Machine-learning estimates, not calculations

compound, space group, case, theory, remark, result
monoclinic HfO2, -, fluorine substituting for oxygen paired with niobium replacing a hafnium atom, ML-predicted HSE06, -, Fermi-level-dependent binding energy at the conduction band's bottom 0.27 eV
3C-SiC, -, Ru_Si-V_Si complex, estimated HSE06, shallow levels aren't counted, energy of the +1/0 transition above the valence band top 1.22 eV
diamond cubic Si, Fd-3m, N_Si-Na_i complex, estimated HSE06, -, binding energy (positive if they attract) (between neutral defects) 1.38 eV
θ-Al2O3, -, nearest-neighbour configuration of a single K interstitial and the P_O substitutional defect, surrogate HSE06, -, complex binding energy with E_F at the conduction band's bottom 0.61 eV